Estimated by a model fitted to DFT

crystal & theory & remark & work of separation [J/m²] \\
\hline
P63mc AlN(0001)B on P-3m1 PtS2(0001) & ML-estimated r²SCAN+rVV10 & - & 0.9 \\
HfRu(110) on Ra(110) & ML-estimated r²SCAN+rVV10 & - & 1.83 \\
ZnO(10$\bar{1}$0) on Cu$_3$PSe$_4$(110) & ML-estimated r²SCAN+rVV10 & - & 0.67 \\
NdTe(100) on BeO(11$\bar{2}$0) & ML-estimated r²SCAN+rVV10 & this method failed a lab check: work of separation & 0.67 \\
MoSi$_2$(001) on NdS(100) & ML-estimated r²SCAN+rVV10 & - & 1.72 \\
Ru(10$\bar{1}$0) on CaO(100) & ML-estimated r²SCAN+rVV10 & this method failed a lab check: work of separation & 1.16 \\
Ta$_3$S$_2$(010) on IrO$_2$(100) & ML-estimated r²SCAN+rVV10 & - & 2.19 \\
Pnnm Ti2Se(010) on P63/mmc Ti3Al(0001) & ML-estimated r²SCAN+rVV10 & - & 3.28 \\